Neither calculated nor measured, every value below is a machine-learned model's estimate of what the named method would find. Some random noise has been added.

According to ML-DFT (r2SCAN), the interface segregation energy (referenced to the dopant inside the semiconductor, negative if the best interface site attracts it) for an interface between LaGe (relaxed from COD 7222537) and SiGe(100) containing the N-on-Si substitution (remark: an idealized interface) equals -2.2 eV.
The value we adopt for the ML-DFT (r2SCAN) interface segregation energy (referenced to the dopant inside the semiconductor, negative if the best interface site attracts it) of Te occupying one Si site at the plane of contact between YCu5 (relaxed from COD 2106139) and Si(100) (remark: an idealized interface) is -1.66 eV.
Property: segregation energy; system: an interstitial Pd atom at an interface site in the Ta5Si3/Ge(100) stack (remark: an idealized interface); ML-DFT (r2SCAN) value: -1.6 eV.
With exchange and correlation described by ML-DFT (r2SCAN), the interface segregation energy for Pd at an interstitial site at the ErAu/SiGe(110) interface (remark: an idealized interface) is -2.33 eV.
Note that the ML-DFT (r2SCAN) interfacial segregation energy (energy at the preferred interface site, taking the semiconductor interior as zero) for the VSi2/Ge(110) interface with a substitutional Bi atom (remark: an idealized interface) is about -1.3 eV.
Result for interstitial Sc sitting between the PtIn2 (relaxed from COD 9009697) film and the Ge(110) surface (remark: an idealized interface), ML-DFT (r2SCAN) level, interfacial segregation energy: -2.83 eV.
According to ML-DFT (r2SCAN), the dopant segregation energy (positive if the dopant prefers the semiconductor interior to every interface site) for the amorphous SnO2/Si(100) heterointerface hosting substitutional Sb (remark: an idealized interface; a learned potential made the glass) equals -0.9 eV.
The entry for one Te atom in place of a host Si atom at the Si(100) face beneath a layer of Nb (remark: an idealized interface) records the ML-DFT (r2SCAN) interfacial segregation energy (energy at the preferred interface site, taking the semiconductor interior as zero) as -2.2 eV.
Note on the Sc_i defect at the Ge(100) face beneath a layer of NiSi (remark: an idealized interface): minimum segregation energy (interface minus semiconductor interior, at the most favourable site) with ML-DFT (r2SCAN) is -2.5 eV.
